# Properties predicted by machine learning for materials that may not exist (not simulated directly)

When orthorhombic La4Sn4Pd4Ru (Pmma) is calculated with ML-r2SCAN, the bulk modulus (K) is 87 GPa.
We ran ML-HSE06 + SOC on In0.875Al0.125As0.8125Sb0.1875/Al0.375Ga0.625Sb on InAs(001) and found that its estimated band gap Eg of Al0.375Ga0.625Sb is 1.05 eV.
When Cd(SH)I (P63mc) is calculated with ML-r²SCAN+rVV10, the estimated minimum direct band gap is 2.39 eV.
We ran ML-r2SCAN on monoclinic VO2F (Cc) and found that its largest gap in the phonon spectrum is 120 1/cm.